Q: What does ML-DFT (r2SCAN) give for CoRh₃Sr₂As₄ [P4̄m2]?
A: The cohesive energy E_c including the spin-orbit interaction is 4.33 eV per atom.